tetragonal Ga3AgAs2Se2 (P-4m2) by ML-r2SCAN+rVV10 => formation energy from the elements -0.4 eV atom⁻¹